ML estimates for known or invented materials (not simulated directly):

We ran ML-r²SCAN+rVV10 on Te0.48Y0.23In0.23Ga0.06 glass (remark: a learned potential made the glass) and found that its mass density (ρ) is 5.7 g cm⁻³.

When Si0.57Mg0.33Al0.1O1.62 glass is calculated with ML-r²SCAN+rVV10 (remark: a learned potential made the glass), the mass density (ρ) is 2.6 g cm⁻³.

When Al0.63Ta0.27Ti0.1O1.82 glass is calculated with ML-r²SCAN+rVV10 (remark: a learned potential made the glass), the mass density (ρ) is 5.0 g cm⁻³.

When Se0.78Ga0.14Sb0.08 glass is calculated with ML-r²SCAN+rVV10 (remark: a learned potential made the glass), the mass density (ρ) is 4.6 g cm⁻³.

When Hf0.79W0.21O2.21 glass is calculated with ML-r²SCAN+rVV10 (remark: a learned potential made the glass), the mass density (ρ) is 8.4 g cm⁻³.

We ran ML-DFT-r2SCAN on non-crystalline Fe0.54B0.25Zn0.21 (remark: a learned potential made the glass) and found that its mass density (ρ) is 7.2 g cm⁻³.

We ran ML-r²SCAN+rVV10 on Te0.55Si0.27In0.18 glass (remark: a learned potential made the glass) and found that its mass density (ρ) is 4.8 g cm⁻³.

When Bi0.82Sc0.18Ox glass is calculated with ML-r²SCAN+rVV10 (remark: a learned potential made the glass), the mass density (ρ) is 7.8 g cm⁻³.